# Output of a DFT surrogate for materials that may not exist (not calculations)

crystal, theory, remark, estimated Eg (Tauc) [eV]
amorphous Si48Hf32Fe20 oxide, ML-r2SCAN with HSE06's shift, a learned potential made the glass; this method failed a lab check, 4.75
amorphous Si68Al25Ga7 oxide, ML-r2SCAN with HSE06's shift, a learned potential made the glass; this method failed a lab check, 5.99
amorphous Si65Al18B12Y5 oxide, ML-r2SCAN with HSE06's shift, a learned potential made the glass; this method failed a lab check, 6.87
glassy Hf0.6Ga0.4Ox, ML-r2SCAN with HSE06's shift, a learned potential made the glass; this method failed a lab check, 5.08
glassy NbTiOx (Nb:Ti = 78:22), ML-r2SCAN with HSE06's shift, a learned potential made the glass; this method failed a lab check, 4.12
"glassy As–Te–Se (10 at.% As, 43 at.% Te and 47 at.% Se)", ML-r2SCAN with HSE06's shift, a learned potential made the glass; this method failed a lab check, 0.78
"glassy Ti-Y-Na-O-N (cation ratio Ti:Y:Na = 73:24:3, N/(N+O) = 0.5)", ML-r2SCAN with HSE06's shift, a learned potential made the glass; this method failed a lab check, 3.02
"glassy In–Te–Se (17 at.% In, 68 at.% Te and 15 at.% Se)", ML-r2SCAN with HSE06's shift, a learned potential made the glass; this method failed a lab check, 0.69
"glassy Ge–Sb–Te (28 at.% Ge, 20 at.% Sb and 52 at.% Te)", ML-r2SCAN with HSE06's shift, a learned potential made the glass; this method failed a lab check, 0.47
"glassy Al–Ge–Si–Se (10 at.% Al, 4 at.% Ge, 3 at.% Si and 83 at.% Se)", ML-r2SCAN with HSE06's shift, a learned potential made the glass; this method failed a lab check, 1.49
"glassy Bi–Ga–Sb–S (48 at.% Bi, 23 at.% Ga, 13 at.% Sb and 16 at.% S)", ML-r2SCAN with HSE06's shift, a learned potential made the glass; this method failed a lab check, 0.52
amorphous Si75Sr25 oxynitride with 20% N, ML-r2SCAN with HSE06's shift, a learned potential made the glass; this method failed a lab check, 5.52